We used a machine-learned model to estimate what the named method would give for every value below; these are not calculations or measurements. Some random noise has been added.

In the case of Li on Si's site next to interstitial O in Si2N2O (Cmc21), the association energy (positive = bound) for neutral defects from estimated HSE06 hybrid DFT is 2.6 eV.
Here the binding energy (isolated defects minus complex) for neutral pair from neutral constituents for the O–F complex (O_S–F_S) in 2H-MoS₂ is given by estimated HSE06 hybrid DFT as 0.5 eV.
The estimated HSE06 hybrid DFT prediction for the pair binding energy (neutral pair from neutral constituents, energy cost of separating the pair) of Ga on Zn's site next to interstitial Pt in ZnTe (F-43m) is about 0.51 eV.
As for a nearest-neighbor H_i–Sb_Ti pair in anatase (TiO2), the binding energy (positive = bound) for neutral defects with estimated HSE06 hybrid DFT comes out at 0.5 eV.
For C on O's site next to interstitial Co in tetragonal SrTiO3 (I4/mcm), estimated HSE06 hybrid DFT gives the binding energy Eb (neutral pair from neutral constituents, > 0 is attractive) as 3.55 eV.
The value we adopt for the estimated HSE06 hybrid DFT E_bind (neutral pair from neutral constituents, energy cost of separating the pair) of a pair made of a Sb dopant on a Ti site and the C interstitial (Sb_{Ti}–Cᵢ) in rutile TiO₂ (P4₂/mnm) is 0.83 eV.
Going by estimated HSE06 hybrid DFT, the binding energy Eb (neutral defects, positive means attraction) for an Al-on-Zn substitution next to a Se-site vacancy in zinc-blende ZnSe should be about 0.7 eV.
Turning to the Hf$_{Si}$-Te$_{C}$ complex in 4H-CSi, the estimated HSE06 hybrid DFT pair binding energy (neutral pair from neutral constituents, energy released on pairing) amounts to 0.8 eV.
[estimated HSE06 hybrid DFT] The pairing energy (neutral pair from neutral constituents, isolated defects minus complex) for the N–Al complex (N(As)–Alᵢ) in zinc-blende AlAs is about 0.7 eV.
Entry for the F(O)–C(O) pair in tetragonal GeO2: estimated HSE06 hybrid DFT E_bind (energy released on pairing) for neutral pair from neutral constituents = 2.0 eV.
As for Ti-site P adjacent to an interstitial W atom in rutile O$_2$Ti, the binding energy of the complex (neutral defects, positive = bound) with estimated HSE06 hybrid DFT comes out at 1.50 eV.
Note on the Li_Mg–Re_Mg center in B1 MgO: association energy (neutral pair from neutral constituents, energy cost of separating the pair) with estimated HSE06 hybrid DFT is about 4.51 eV.
